Machine-learning estimates, not calculations

Compound & Theory & Remark & Work of separation [J/m^2] \\
\hline
hexagonal Zr$_{5}$Si$_{3}$(0001) on cubic MgAg(111) & estimated r2SCAN+rVV10 & - & 3 \\
P6/mmm TiB2(10-12) on Fm-3m TiC(100) & estimated r2SCAN+rVV10 & - & 4.2 \\
hexagonal Dy(10$\bar{1}$0) on TiO$_{2}$(101) (P4$_{2}$/mnm) & estimated r2SCAN+rVV10 & this method failed a lab check: work of separation & 3 \\
I4/m Ba2CaWO6(110) on I-42m Cu2CdSnTe4(001) & estimated r2SCAN+rVV10 & - & 0.9 \\
cubic Ir(110) on cubic LaN(100) & estimated r2SCAN+rVV10 & this method failed a lab check: work of separation & 2.8 \\
hexagonal Ru$_{7}$B$_{3}$(11$\bar{2}$0) on rutile RuO$_{2}$(100) & estimated r2SCAN+rVV10 & - & 3.4 \\
TiAl(101) coating on Pb-ended PbTiO$_{3}$(100) & estimated r2SCAN+rVV10 & this method failed a lab check: a work of adhesion's change between two substrates & 1.1 \\
Pnma IrSi(011) on P-3m1 Nd2O2S(0001) & estimated r2SCAN+rVV10 & this method failed a lab check: work of separation & 1.6 \\
hexagonal MnTe(10$\bar{1}$0) on chalcopyrite AgGaTe$_{2}$(110) & estimated r2SCAN+rVV10 & - & 0.4 \\
P63/mmc Ru2B3(10-11) on Im-3m Nb(110) & estimated r2SCAN+rVV10 & - & 5.5 \\
hexagonal BaAgSb(0001) on hexagonal MoS$_{2}$(0001) & estimated r2SCAN+rVV10 & - & 0.6 \\
cubic FeCo(110) on columbite CaNb$_{2}$O$_{6}$(100) & estimated r2SCAN+rVV10 & this method failed a lab check: work of separation & 0.5 \\
Pnma HfSi(001) on R-3m RbSmO2(0001) & estimated r2SCAN+rVV10 & this method failed a lab check: work of separation & 0.3 \\
Pm-3m PrCd(100) on Pm-3m KMgF3(100) & estimated r2SCAN+rVV10 & this method failed a lab check: work of separation & 1.1 \\
cubic La(111) on tetragonal Hf$_{3}$Ge$_{2}$(110) & estimated r2SCAN+rVV10 & - & 3.1 \\
rhombohedral Bi$_{3}$Se$_{4}$(0001) on cubic PdCu$_{3}$(111) & estimated r2SCAN+rVV10 & - & 1.6 \\